{"formula": "ZnSnNP", "sg": "I212121, No. 24", "xc": "ML-r2SCAN", "static permittivity": 14.3}
{"formula": "(001)-oriented SmPd2In2 surface", "sg": "I4/mmm, No. 139", "xc": "ML-r2SCAN", "adsorption energy of S by r2SCAN [eV]": -2.50}
{"formula": "Rb3Sn2AsBrF9", "sg": "P1, No. 1", "xc": "ML-r2SCAN", "hole mass [m_e]": 3.3}
{"formula": "SrB12H12", "sg": "P63mc, No. 186", "xc": "ML-r2SCAN", "remark": "without LO-TO splitting", "top optical phonon [cm-1]": 2717}
{"formula": "MgAl2TiO6", "sg": "P-4m2, No. 115", "xc": "ML-r2SCAN+U", "predicted band gap [eV]": 3.59}
{"formula": "Hf3SnNb4O12N4", "sg": "Cm, No. 8", "xc": "ML-HSE06", "electronic permittivity": 5.38}
{"formula": "CsYCdS3", "sg": "P-1", "xc": "ML-r2SCAN", "shear modulus [GPa]": 16.3}
{"formula": "(010)-oriented Ba3Ga8 surface", "sg": "C2/m, No. 12", "xc": "ML-r2SCAN", "work function [eV]": 3.22}
{"formula": "non-crystalline gallium-germanium-tellurium-selenium (26 at.% Ga, 16 at.% Ge, 31 at.% Te and 27 at.% Se)", "xc": "ML-HSE06", "remark": "a learned potential made the glass", "predicted gap without tail states [eV]": 1.81}
{"formula": "non-crystalline Sr26.2Si17.5O46.8N9.6", "xc": "ML-r2SCAN", "remark": "a learned potential made the glass", "predicted gap with tail states [eV]": 2.91}
{"formula": "amorphous Zr50Ga32Te18 oxynitride with 5% N", "xc": "ML-r2SCAN+rVV10", "remark": "a learned potential made the glass", "Young's modulus [GPa]": 104}
{"formula": "(111)-oriented AgAl3 surface", "sg": "Pm-3m, No. 221", "xc": "ML-r2SCAN", "surface energy [J/m2]": 0.75}
{"formula": "Ac13Ti10BrO42", "sg": "P312", "xc": "ML-r2SCAN", "mean electron mass [m_e]": 6.0}
{"formula": "amorphous Ta45Al26Te15Ni14 oxide", "xc": "ML-r2SCAN+rVV10", "remark": "a learned potential made the glass", "formation energy [eV/atom]": -2.68}
{"formula": "amorphous cobalt-iron-boron-phosphorus (68 at.% Co, 5 at.% Fe, 7 at.% B and 20 at.% P)", "xc": "ML-r2SCAN", "remark": "a learned potential made the glass", "formation energy [eV/atom]": -0.13}
{"formula": "In0.4375Ga0.5625As0.9375P0.0625/Ge0.5Si0.5 heterojunction on Si(001)", "xc": "ML-HSE06 + spin-orbit coupling", "remark": "this method failed a lab check", "hole barrier from the first layer into the second [eV]": 0.11}
{"formula": "GdLaPo3", "sg": "R-3c", "xc": "ML-r2SCAN", "remark": "without LO-TO splitting", "top optical phonon [cm-1]": 134}
{"formula": "KLiMn2Mo4O16", "sg": "Cmc21, No. 36", "xc": "ML-r2SCAN+U and HSE06", "electronic permittivity": 3.66}
{"formula": "non-crystalline W14.1Zr6Si5.7Sr4.2O70", "xc": "ML-r2SCAN with HSE06's shift", "remark": "a learned potential made the glass; this method failed a lab check", "predicted Tauc gap [eV]": 4.41}
{"formula": "Na2Y2O(BO3)2", "sg": "P21/c, No. 14", "xc": "ML-r2SCAN", "bulk modulus [GPa]": 102}
{"formula": "rhombohedral Ga2O3(01-12)/SnO2(110) heterointerface", "xc": "ML-r2SCAN+rVV10 with HSE06 band edges", "valence offset (film less substrate) [eV]": -0.12}
{"formula": "Mn2V12CuAu", "sg": "Fmm2", "xc": "ML-r2SCAN", "bulk modulus [GPa]": 150}
{"formula": "ZnO(0001)/Sc3Si5 interface", "xc": "ML-r2SCAN with HSE06 band edges", "remark": "this method failed a lab check", "electron barrier [eV]": -0.60}
{"formula": "CdZnSeS", "sg": "Pna21, No. 33", "xc": "ML-r2SCAN and HSE06", "static permittivity": 8.8}
{"formula": "Y5As2Bi", "sg": "I4/mcm, No. 140", "case": "Bi–As exchange defect, charge: 0", "xc": "ML-r2SCAN", "energy to exchange two nearby atoms [eV]": 0.36}
{"formula": "Hf6Te3Se", "sg": "C222", "xc": "ML-r2SCAN", "phonon-limited resistivity at 300 K [μΩ cm]": 76}
{"formula": "Na2ThTeO6", "sg": "Fm-3m, No. 225", "xc": "ML-r2SCAN", "remark": "without LO-TO splitting", "top optical phonon [cm-1]": 822}
{"formula": "Ca4MgCe", "sg": "P4/mmm, No. 123", "xc": "ML-r2SCAN", "shear modulus [GPa]": 12.8}
{"formula": "MgIn3O(PO4)3", "sg": "P21/m, No. 11", "xc": "ML-r2SCAN+U and HSE06", "static permittivity": 8.4}
{"formula": "CaZrPdRhAu2", "sg": "P3, No. 143", "xc": "ML-HSE06", "predicted band gap [eV]": 0.00}
{"formula": "amorphous As40Si14Se25Te21", "xc": "ML-r2SCAN+D3", "remark": "a learned potential made the glass", "formation energy [eV/atom]": -0.03}
{"formula": "(112)-oriented YCrGa5 surface", "sg": "P4/mmm, No. 123", "xc": "ML-RPBE", "adsorption energy of O by RPBE [eV]": -0.80}